Estimated by a model fitted to DFT

Compound, Case, Functional, Result
ferroelectric orthorhombic HfO2, Be_i defect immediately neighbouring a single Sr atom replacing Hf, ML-predicted HSE06, "energy lowering upon pairing, Sr_Hf(-2) + Be_i(0) → Sr_Hf–Be_i(-2) 0.42 eV"
4H-SiC, S_C substitution beside cobalt at a carbon site, ML-predicted HSE06, binding energy for Co_C(-1) + S_C(+1) → Co_C–S_C(0) 0.75 eV